Within ML-r²SCAN, non-crystalline Al₀.₅₅La₀.₄₅O₁.₀₅N₀.₃ (remark: a learned potential made the glass) is found to have an ε(0) of 17.6.